1. SrCaSiSnAs4 in I-42d, no. 122, Mg_Ca defect: ML-HSE (remark: further charges may be stable) (+/0) charge transition level above the VBM 0.01 eV
2. Na4Ag2SbAs in P-4m2, no. 115: ML-HSE predicted VBM–CBM gap 0.82 eV
3. Sr2CoTeO6 in C2/m, no. 12: ML-r²SCAN+U rigidity modulus 46.9 GPa
4. InPSb (Sb content 93.75%)/Hg0.125Mg0.875Se0.375Te0.625 interface on AlSb(110): ML-HSE06+SOC (remark: this method failed a lab check) VBO (first layer relative to the second layer) 1.63 eV
5. monolayer phosphorene on Mo(110): ML-r²SCAN+rVV10 unrelaxed separation energy per unit area 4.83 J/m2
6. La2Zn2Tc3 in Cmcm, no. 63: ML-r²SCAN predicted VBM–CBM gap 0.00 eV
7. Mg3Pd2Zn in P4/mmm, no. 123: ML-r²SCAN predicted VBM–CBM gap 0.00 eV
8. ML SnSe2 in contact with Cu3Au(111): ML-r²SCAN+rVV10 with HSE06 band edges (remark: this method failed a lab check) Schottky barrier Φ_n 0.00 eV
9. half-Heusler DyNiBi, Co_Bi defect, under the most favorable growth conditions for the defect: ML-r²SCAN with HSE06 band edges (remark: further charges may be stable) ΔH_f (E_F = E_VBM + E_g/2) 2.38 eV
10. ZnGa4Sb4Te in R3m, no. 160: ML-r²SCAN CBM effective mass 0.054 m₀
11. Sr8Al6ReTcO24 in P-1, no. 2: ML-r²SCAN+U CBM effective mass 4.6 m₀
12. Cd3Zn–Al2O3 interface: ML-r²SCAN (remark: a learned potential made the glass; this method failed a lab check) effective work function of the metal on the dielectric 3.81 eV
13. LaUO4 in R-3m: ML-r²SCAN+U hole effective mass 6.1 m₀
14. Y2Ru3Ga5 in Pmmm, no. 47: ML-r²SCAN predicted VBM–CBM gap 0.00 eV
15. In0.875Ga0.125As0.5625Sb0.4375/AlGaSb (Al content 43.75%) interface on GaSb(001): ML-HSE06+SOC (remark: this method failed a lab check) VBO (first layer relative to the second layer) 0.00 eV
16. K3NaY2S6 in C2/m, no. 12: ML-r²SCAN+rVV10 predicted VBM–CBM gap 1.41 eV
17. Ag2AuHg in Fm-3m, no. 225: ML-HSE predicted VBM–CBM gap 0.00 eV
18. Ni2B/CdZnTe2(001) contact: ML-r²SCAN with HSE06 band edges (remark: this method failed a lab check) Schottky barrier Φ_n 0.83 eV
19. C14H17N3O4S in P-1, no. 2: ML-r²SCAN+rVV10 ΔE_f -0.23 eV atom⁻¹
20. Ba2ScZn4Cr2CuSn4 in P63mc: ML-r²SCAN ΔE_f -0.35 eV atom⁻¹
21. LiF(001)–Ga(010) interface: ML-r²SCAN+rVV10 with HSE06 band edges Schottky barrier Φ_n 6.44 eV
22. La6Co2Ge(101) surface in P4/mmm, no. 123: ML-r²SCAN *OOH adsorption energy ΔE from r2SCAN 1.31 eV
23. SiGe (Ge content 25%)/SiGe (Ge content 71.875%) interface on Si0.8125Ge0.1875(110): ML-HSE06+SOC (remark: this method failed a lab check) CBO (second layer relative to the first layer) 0.12 eV
24. monolayer ZrS2 on NiSi2(111): ML-r²SCAN+rVV10 with HSE06 band edges (remark: this method failed a lab check) Schottky barrier Φ_n 0.41 eV
25. thallium antimony telluride(10-11) surface in R-3m, no. 166, from the bulk band edges: ML-HSE VBM depth below vacuum 4.36 eV
26. Ba2Ag5BiS6 in P2_1/c, no. 14: ML-HSE predicted VBM–CBM gap 2.03 eV
27. Mg5(O2)(PO4)3 in F-43m, at 300 K: ML-r²SCAN k_L (no isotope scattering) 2.76 W/m-K
28. SrCa3Sn2O8 in P4mm, no. 99: ML-HSE predicted VBM–CBM gap 3.88 eV
29. Bi3Cu9Hg3GeS13 in R3, no. 146, temperature: 300: ML-r²SCAN mean κ_lat at 300 K with no phonon–isotope scattering (r2SCAN phonon BTE) 0.53 W/m-K
30. Ti2Ga2BN2 in P-1, (012) surface: ML-r²SCAN E_surf 1.14 J/m2
31. TiP4Ni5 in P4/mmm, no. 123: ML-r²SCAN rigidity modulus 63 GPa
32. CoRhPt2 in P4/mmm: ML-r²SCAN Drude plasma energy ħΩ_p 6.71 eV